Surrogate-model predictions for possibly hypothetical materials.

compound; space group; theory; θ_Debye [K]
Sr₃Ca₃NbSi₆Pd₃; R3̄m; ML-r2SCAN; 332
La₄SeS₂; R3̄m; ML-r2SCAN; 244
CrGe₂; Pnma; ML-r2SCAN; 424
Co3AsAl2; P4/mmm; ML-r2SCAN; 534
V6Mo5Co; Immm; ML-r2SCAN; 442
Sm₃MnGa₅; P6₃/mcm; ML-r2SCAN+rVV10; 295
AlZnIn; P63/mmc; ML-r2SCAN; 210
Mg₃Cr₂Si₄O₁₄; C2/c; ML-r2SCAN+U; 675
Pd₉SnBi₂; P4/mmm; ML-r2SCAN; 230
Y₂MnCo₄Ge₃; Cmmm; ML-r2SCAN; 383
Sr₂AgZn; P4/mmm; ML-r2SCAN; 193
Sc₃Mg₈Zn; R3m; ML-r2SCAN; 403
RhGa₂; Cm; ML-r2SCAN; 357
Ni₂Sc₃Ti(PO₄)₆; R3; ML-r2SCAN+U; 569
Hf₅C₄F; C2/m; ML-r2SCAN; 494
V₁₅Ge₃RuRh₅; Pmm2; ML-r2SCAN; 503
BaMgTe₂; Pnma; ML-r2SCAN+rVV10; 184
Sr₂PtWO₆; C2/m; ML-r2SCAN; 305
Y2Ga2Sn4Ge4PdRh; R-3m; ML-r2SCAN; 261
La₄PTe₃; Cmmm; ML-r2SCAN+rVV10; 240
Hf2V5W5; P-3m1; ML-r2SCAN; 298
La₂CuAlO₆; R3̄; ML-r2SCAN+U; 535
PdAuCu₆; R3̄; ML-r2SCAN+rVV10; 299
NpCr₂NiGe; P4/mmm; ML-r2SCAN; 342